# Surrogate-model predictions for real and hypothetical materials (not calculations)

When amorphous Mg43Ga41Au16 oxide is calculated with ML-DFT-HSE06 (remark: a learned potential made the glass), the estimated band gap E_g including band-tail states is 3.87 eV.